Surrogate-model predictions

Compound, Theory, Work of separation [J/m²]
cubic LaSn₃(100) covered by β-Mn-type Mo₃Al₂C(100), ML-predicted r2SCAN+rVV10, 2.74
orthorhombic Ta₅B₆(010) covered by rutile RuO₂(101), ML-predicted r2SCAN+rVV10, 3.71